Q: What does ML-r2SCAN give for ScB2 on ZnS(001)?
A: The interface energy is 0.27 J m-2.